{"compound": "cubic BaPtRa", "space_group": "F4̄3m", "system": "(331) surface plane", "method": "ML-r2SCAN+rVV10", "work function Φ [eV]": 2.30}
{"compound": "monoclinic FHfKS₂", "space_group": "P2₁/m", "system": "niobium atom occupying a hafnium lattice site (NbHf)", "method": "ML-r2SCAN with HSE06 band edges", "remark": "further charges may be stable", "ε(+1/0) − E_v [eV]": 1.64}
{"compound": "amorphous Sb61Ga13Se26", "method": "an ML model of a learned potential", "density (d) [g/cm³]": 5.69}
{"compound": "Sn₀.₁₂₅Si₀.₈₇₅/Si₀.₂₅Ge₀.₇₁₈₇₅Sn₀.₀₃₁₂₅ interface grown on Ge(110)", "method": "ML-HSE06 + spin-orbit coupling", "remark": "this method failed a lab check", "conduction-band edge of Si₀.₂₅Ge₀.₇₁₈₇₅Sn₀.₀₃₁₂₅ above that of Si₀.₈₇₅Sn₀.₁₂₅ [eV]": 0.30}
{"compound": "triclinic Na₃O₄V", "space_group": "P1̄", "system": "nitrogen atom occupying an oxygen lattice site (N_O)", "method": "ML-HSE06", "remark": "further charges may be stable", "ε(0/−1) − E_v [eV]": 2.55}
{"compound": "InGaP₂ (001) covered by Y₂In", "method": "ML-r2SCAN with HSE06 band edges", "remark": "this method failed a lab check", "electron Schottky barrier [eV]": 0.48}
{"compound": "PtNb gate electrode on HfO₂", "method": "ML-r2SCAN", "remark": "a learned potential made the glass; this method failed a lab check", "metal gate effective work function [eV]": 4.05}
{"compound": "tetragonal Mg₂PPd₈", "space_group": "P4/mmm", "system": "neutral vacancy on the magnesium sublattice (VMg), Mg-rich regime", "method": "ML-r2SCAN", "formation energy [eV]": 3.56}